Crystal & Method & Remark & Work of separation with slabs frozen at the interface geometry [J/m^2] \\
\hline
a-HfO$_{2}$ with a Zn$_{3}$Ni overlayer, with 4.5 O/nm² at the interface & ML-r²SCAN & a learned potential made the glass & 3.0 \\
a-ZrO$_{2}$ with a crystalline TiAlN$_{2}$ overlayer, with 2 O/nm² at the interface & ML-r²SCAN & a learned potential made the glass & 4.2 \\